Estimates, from a fitted model

For each compound: ML-estimated formation enthalpy [eV/atom]; ML-estimated Debye temperature [K]; ML-estimated isotropic shear modulus [GPa]; ML-estimated temperature of fusion [K]; ML-estimated Youngs modulus [gigapascals]
Ag2TiF6, -2.5, 196, 10.2, 715, 27.4
As₂CI₉, 0.07, 106, 5.4, 373, 13.8
CeNaRb₂Cl₆, -2.4, 194, 9.8, 982, 25.3
Ir₂Fe₂O₇, -1.2, 456, 85, 1645, 228
RbPO2Cl2, -2.1, 203, 7.7, 571, 19.0
YRb₂KCl₆, -2.5, 186, 8.7, 1047, 22.2
AgNdTe₄, -0.78, 183, 21.2, 1184, 54
TiNa3, 0.15, 188, 4.33, 547, 10.4
Ti₁.₉₄Yb₂Si₀.₀₆Te₇, -1.1, 168, 18.9, 1312, 49.0
NaReSe4, -0.48, 152, 9.5, 854, 24.3
Bi₃Sm₅, -0.9, 178, 29.4, 2051, 75
Pt₂NbAgTb₂O₁₀, -2.1, 347, 59, 1717, 156
praseodymium niobate (PrNbO₄), -3.4, 391, 51, 1984, 131
B₄Ge, -0.03, 893, 136, 1737, 313
Ge₁₆S₇, -0.21, 274, 23.0, 807, 56
NbH₅, 0.05, 398, 23.0, 481, 58